Surrogate-model predictions

ML-predicted r2SCAN+rVV10 gives P21/c Sr2B2O5(001) on P4/nmm NdOBr(001) a work per unit area to separate the interface into two free surfaces of 0.34 J m-2. ML-predicted r2SCAN+rVV10 gives a Mo3Al2C(110) [P4132]/Na(110) [Im-3m] junction a work per unit area to separate the interface into two free surfaces of 1.35 J m-2. ML-predicted r2SCAN+rVV10 predicts that Fm-3m YH2(110) on I4/mmm Ca2ZnN2(001) (remark: this method failed a lab check: work of separation) has a work per unit area to separate the interface into two free surfaces of 1.95 J m-2. ML-predicted r2SCAN+rVV10 predicts that a Co2Si(101) [Pnma]/RbSmO2(10-11) [R-3m] junction (remark: this method failed a lab check: work of separation) has a work per unit area to separate the interface into two free surfaces of 0.98 J m-2. ML-predicted r2SCAN+rVV10 predicts that a Pd3Sn(100) [Pm-3m]/CrB4(101) [Pnnm] junction has a work per unit area to separate the interface into two free surfaces of 3.8 J m-2. ML-predicted r2SCAN+rVV10 gives a Zr2Si(001) [I4/mcm]/NaErS2(0001) [R-3m] junction (remark: this method failed a lab check: work of separation) a work per unit area to separate the interface into two free surfaces of 1.3 J m-2. ML-predicted r2SCAN+rVV10 gives a Cs(110) [Im-3m]/Si2N2O(110) [Cmc21] junction (remark: this method failed a lab check: work of separation) a work per unit area to separate the interface into two free surfaces of 1.15 J m-2. ML-predicted r2SCAN+rVV10 gives a LaScO3(001) [Pnma]/MgB7(010) [Imma] junction a work per unit area to separate the interface into two free surfaces of 2.16 J m-2. ML-predicted r2SCAN+rVV10 gives P-6m2 MoC(10-10) on F-43m HfPdSn(100) (remark: this method failed a lab check: work of separation) a work per unit area to separate the interface into two free surfaces of 3.27 J m-2. ML-predicted r2SCAN+rVV10 predicts that a TiAlN2(110) [P4/mmm] [rock salt (100)]/NbRuSb(110) [F-43m] junction (remark: this method failed a lab check: work of separation) has a work per unit area to separate the interface into two free surfaces of 1.85 J m-2. ML-predicted r2SCAN+rVV10 predicts that a SiO2(100) [P43212]/Ba2Bi2O5(10-1) [P21/c] junction has a work per unit area to separate the interface into two free surfaces of 1.77 J m-2. ML-predicted r2SCAN+rVV10 gives a BaSe(100) [Fm-3m]/LaCuO2(11-20) [R-3m] junction a work per unit area to separate the interface into two free surfaces of 0.57 J m-2. ML-predicted r2SCAN+rVV10 predicts that Pm-3m YPt3(100) on P4/mmm CuAu(110) has a work per unit area to separate the interface into two free surfaces of 3.35 J m-2. ML-predicted r2SCAN+rVV10 gives a PbSe(110) [Fm-3m]/Ba3In2O6(001) [I4/mmm] junction a work per unit area to separate the interface into two free surfaces of 0.53 J m-2. ML-predicted r2SCAN+rVV10 gives Pb(111) on top of fluorite-structured SrF2(111) (remark: this method failed a lab check: a work of adhesion's change between two substrates) a reversible work per unit area to separate the interface into two free surfaces of 0.25 J m-2. ML-predicted r2SCAN+rVV10 predicts that Cmce Ga(100) on P63/mmc PtSn(10-11) has a work per unit area to separate the interface into two free surfaces of 2.48 J m-2. ML-predicted r2SCAN+rVV10 gives a CuAlTe2(110) [I-42d]/Rb2Te(110) [Fm-3m] junction a work per unit area to separate the interface into two free surfaces of 0.51 J m-2. ML-predicted r2SCAN+rVV10 gives a SrMg2N2(0001) [P-3m1]/Cu2CdGeTe4(001) [I-42m] junction a work per unit area to separate the interface into two free surfaces of 0.87 J m-2. ML-predicted r2SCAN+rVV10 gives a NdTe(100) [Fm-3m]/AlN(10-10) [P63mc] junction (remark: this method failed a lab check: work of separation) a work per unit area to separate the interface into two free surfaces of 1.19 J m-2. ML-predicted r2SCAN+rVV10 predicts that a RhSi(100) [P213]/PdCoO2(01-12) [R-3m] junction has a work per unit area to separate the interface into two free surfaces of 2.01 J m-2. ML-predicted r2SCAN+rVV10 predicts that a ZrB12(110) [Fm-3m]/Ca2Ge(011) [Pnma] junction (remark: this method failed a lab check: work of separation) has a work per unit area to separate the interface into two free surfaces of 2.85 J m-2. ML-predicted r2SCAN+rVV10 predicts that Pm-3n W(111) on Fm-3m Cs2TeCl6(111) (remark: this method failed a lab check: work of separation) has a work per unit area to separate the interface into two free surfaces of 1.79 J m-2. ML-predicted r2SCAN+rVV10 predicts that Pm-3m Ca3PN(100) on Fm-3m CaTe(100) has a work per unit area to separate the interface into two free surfaces of 1.02 J m-2. ML-predicted r2SCAN+rVV10 gives a ScGe(111) [Cmcm]/Y3Ge5(010) [Fdd2] junction a work per unit area to separate the interface into two free surfaces of 1.57 J m-2. ML-predicted r2SCAN+rVV10 predicts that a VIr3(100) [Pm-3m]/Nb5N6(0001) [P63/mcm] junction has a work per unit area to separate the interface into two free surfaces of 2.94 J m-2. ML-predicted r2SCAN+rVV10 gives a SnO2(110) [P42/mnm]/LaOCl(001) [P4/nmm] junction a work per unit area to separate the interface into two free surfaces of 0.55 J m-2. ML-predicted r2SCAN+rVV10 predicts that P3121 IrGe4(0001) on Pm-3m YbHg(111) has a work per unit area to separate the interface into two free surfaces of 2.15 J m-2. ML-predicted r2SCAN+rVV10 gives a Pd4Se(100) [P-421c]/W(110) [Im-3m] junction a work per unit area to separate the interface into two free surfaces of 4.94 J m-2. ML-predicted r2SCAN+rVV10 predicts that a K(110) [Im-3m]/BaO(100) [Fm-3m] junction (remark: this method failed a lab check: work of separation) has a work per unit area to separate the interface into two free surfaces of 0.22 J m-2. ML-predicted r2SCAN+rVV10 gives Pm-3m Ti3AlN(100) on P4/nmm PrOI(001) (remark: this method failed a lab check: work of separation) a work per unit area to separate the interface into two free surfaces of 0.61 J m-2. ML-predicted r2SCAN+rVV10 predicts that a LaS(100) [Fm-3m]/WSi2(101) [I4/mmm] junction has a work per unit area to separate the interface into two free surfaces of 2.05 J m-2. ML-predicted r2SCAN+rVV10 gives a VN(100) [Fm-3m]/Ta(110) [Im-3m] junction a work per unit area to separate the interface into two free surfaces of 3.67 J m-2.